1. trigonal CuLu$_{2}$O$_{20}$PdY$_{10}$ in No. 147: ML-DFT (r2SCAN) m$_{e}$* 14.8 m₀
2. PbSn on a-HfSiO$_{4}$: ML-DFT (r2SCAN) (remark: a learned potential made the glass; this method failed a lab check) EWF 4.33 eV
3. interface of AlSb$_{0.4375}$As$_{0.5625}$ with MgSe on GaAs$_{0.1875}$Sb$_{0.8125}$(110): ML-HSE06+SOC (remark: this method failed a lab check) CBO (MgSe relative to AlAs$_{0.5625}$Sb$_{0.4375}$) -0.17 eV
4. orthorhombic BrCa$_{3}$LiP$_{2}$ in No. 62: ML-hybrid DFT (HSE06) estimated energy band gap 2.19 eV